Estimates, from a fitted model

Each compound, then its ML-estimated band gap [electronvolts]
Yb2Gd0.95Y0.05NbO7, 3.8
Ba0.01Mg0.99S (F-43m, cubic), 5.1
Ba2TmInS5, 2.9
Cu3CsMo0.06Sn1.94O6, 2.0
Cr3O1.6S2.4, 1.3
Ba2LuTaO6, 4.5
RbHg4In5Te12, 1.0
BaCo2SnSe6, 0.9
Sr2Bi2S3O2, 1.8
EuHgSnO4, 2.5
HoTlTe2 (R-3m), 1.0
Pb2S0.09O2.91, 2.6
EuHgGeS4, 2.3
CuBa2InS4, 2.3
NdAlSe3, 2.0
CsErBeO3, 5.6